Estimates for ideal, clean interfaces

Crystal & Theory & Remark & Work of separation [J/m²] \\
\hline
Cmcm VB(111) on P21/m MoTe2(001) & estimated r2SCAN+rVV10 & - & 1.08 \\
Au(111) on Li3PO4(010) (lithiophosphate structure) & estimated r2SCAN+rVV10 & this method failed a lab check: a work of adhesion's change between two substrates & 0.55 \\
AlB2-type YSi$_2$ (11$\bar{2}$0) on hexagonal CaAgAs (0001) & estimated r2SCAN+rVV10 & this method failed a lab check: work of separation & 0.82 \\
tetragonal Ga$_2$AsP (100) [zincblende (110)] on Th3P4-type Th$_3$Sb$_4$ (110) & estimated r2SCAN+rVV10 & - & 1.14 \\
rhombohedral KYS$_2$ (10$\bar{1}$4) on ilmenite-type CaSnO$_3$ (10$\bar{1}$4) & estimated r2SCAN+rVV10 & - & 0.95 \\
hexagonal WS$_2$ (0001) on 4H SiC (0001)B & estimated r2SCAN+rVV10 & - & 0.61 \\
tetragonal Nb$_3$Si (110) on ferroelectric orthorhombic ZrO$_2$ (110) & estimated r2SCAN+rVV10 & this method failed a lab check: work of separation & 2.57 \\
fcc Pb (110) on rhombohedral RbLuO$_2$ (0001) & estimated r2SCAN+rVV10 & this method failed a lab check: work of separation & 0.35 \\
cubic SrPd$_2$ (100) on cubic Xe (110) & estimated r2SCAN+rVV10 & this method failed a lab check: work of separation & 0.31 \\
hexagonal NiSb (10$\bar{1}$0) on cubic NaF (100) & estimated r2SCAN+rVV10 & this method failed a lab check: work of separation & 0.24 \\
cubic HfO$_2$ (111) on cubic Rb$_2$TeCl$_6$ (111) & estimated r2SCAN+rVV10 & - & 0.37 \\
P4/mmm NbIr(100) on Im-3m Ta(110) & estimated r2SCAN+rVV10 & - & 5.74 \\
orthorhombic AgCuS (010) on monoclinic ZnAs$_2$ (100) & estimated r2SCAN+rVV10 & - & 0.9 \\
hexagonal AuSn (0001) on WC-type ZrTe (10$\bar{1}$1) & estimated r2SCAN+rVV10 & - & 2.08 \\
L12 ThRh$_3$ (110) on tetragonal MnPd (001) & estimated r2SCAN+rVV10 & - & 4.61 \\
orthorhombic Ag$_2$BaSnS$_4$ (001) on monoclinic InTaO$_4$ (010) & estimated r2SCAN+rVV10 & - & 0.7 \\
cubic BaSe (100) on orthorhombic Ca$_3$AsN (100) & estimated r2SCAN+rVV10 & - & 0.5 \\
B2 TiTc (100) on aragonite-type NdBO$_3$ (101) & estimated r2SCAN+rVV10 & this method failed a lab check: work of separation & 1.28 \\
tetragonal Ta$_3$B$_2$ (110) on orthorhombic V$_3$B$_4$ (001) & estimated r2SCAN+rVV10 & - & 5.19 \\
Pm-3m ZrRh3(100) on Fm-3m Yb(100) & estimated r2SCAN+rVV10 & - & 3.3 \\
cubic LaMg$_2$ (100) on hexagonal AuSn (10$\bar{1}$1) & estimated r2SCAN+rVV10 & - & 2.76 \\
Rh (111)/HfSi$_2$ (101) & estimated r2SCAN+rVV10 & this method has passed no lab check, and failed one on pairs that react & 4.59 \\
h-YInO$_3$ (10$\bar{1}$0) on stannite Cu$_2$CdGeTe$_4$ (001) & estimated r2SCAN+rVV10 & - & 0.78 \\
trigonal Ta$_2$C (0001) on tetragonal CuMnAs (001) & estimated r2SCAN+rVV10 & - & 4.54 \\